Estimates for ideal, clean interfaces

Q: What does estimated r²SCAN+rVV10 give for hexagonal PrBr3(10-10)/β-BaO2H2(001)?
A: The interfacial work of separation is 0.42 J/m^2.

Q: What does estimated r²SCAN+rVV10 give for bcc Nb(110)/cubic AlAs(111)A (remark: this method failed a lab check: work of separation)?
A: The interfacial work of separation is 2.73 J/m^2.

Task: estimate the estimated r²SCAN+rVV10 result for tetragonal Mo5Ge3(110)/rhombohedral InSe(0001) (remark: this method failed a lab check: work of separation).
Answer: interfacial work of separation 1.25 J/m^2

Task: estimate the estimated r²SCAN+rVV10 result for hexagonal AuSn(10-10)/fluorite CaF2(111) (remark: this method failed a lab check: work of separation).
Answer: interfacial work of separation 0.26 J/m^2

Q: What does estimated r²SCAN+rVV10 give for cubic ZrIr3(100)/cubic ScPtSb(100) (remark: this method failed a lab check: work of separation)?
A: The interfacial work of separation is 3.27 J/m^2.

Task: estimate the estimated r²SCAN+rVV10 result for tetragonal Mn3Ga(001)/orthorhombic Gd3GaO6(110) (remark: this method failed a lab check: work of separation).
Answer: interfacial work of separation 1.53 J/m^2